At the ML-r2SCAN with HSE06 band edges level, CoSi on α-Ga2O3(0001) (remark: this method failed a lab check) shows a φ_Bn of 0.53 eV.
At the ML-r2SCAN with HSE06 band edges level, the Zr3Cu4Si2/AlN(10-10) interface (remark: this method failed a lab check) shows a φ_Bn of 2.46 eV.
At the ML-r2SCAN with HSE06 band edges level, the PtSi/GaN(10-10) interface (remark: this method failed a lab check) shows a φ_Bn of 0.78 eV.
According to ML-r2SCAN with HSE06 band edges, the Y3Si5/AlGaN2(000-1) interface (remark: this method failed a lab check) has a φ_Bn of 1.17 eV.
At the ML-r2SCAN with HSE06 band edges level, the YIr2/β-Ga2O3(100) interface (remark: this method failed a lab check) shows a φ_Bn of 0.28 eV.
According to ML-r2SCAN with HSE06 band edges, the AuIn2/AlGaAs2(001) interface (remark: this method failed a lab check) has a φ_Bn of 1.13 eV.
At the ML-r2SCAN with HSE06 band edges level, the Ni2B/Ge(100) interface (remark: this method failed a lab check) shows a φ_Bn of 0.59 eV.
At the ML-r2SCAN with HSE06 band edges level, PtAl2 on Si(111) (remark: this method failed a lab check) shows a φ_Bn of 0.74 eV.
According to ML-r2SCAN with HSE06 band edges, LaGe on GaP(001) (remark: this method failed a lab check) has a φ_Bn of 0.92 eV.
At the ML-r2SCAN with HSE06 band edges level, the Nb3Pt/4H-SiC(0001) interface (remark: this method failed a lab check) shows a φ_Bn of 0.94 eV.
At the ML-r2SCAN with HSE06 band edges level, the Yb/β-Ga2O3(100) interface (remark: this method failed a lab check) shows a φ_Bn of 0.02 eV.
At the ML-r2SCAN with HSE06 band edges level, the ScGa/SiGe(110) interface (remark: this method failed a lab check) shows a φ_Bn of 0.51 eV.